ML-r2SCAN predicts that Fe2Ni6Te3Rh21 (Im-3m) has a predicted band gap of 0.00 eV.

ML-r2SCAN gives Ba3LaRuO6 (R-3c) a predicted band gap of 0.42 eV.

ML-r2SCAN predicts that NaScSn2 (R32) has a bulk modulus of 40.4 GPa.

ML-HSE06 on a learned potential's paths predicts that migration of the Ag vacancy in Ag3SbS4 (I-42m) (ion charge: 1, path: the easiest) has a migration barrier of 0.39 eV.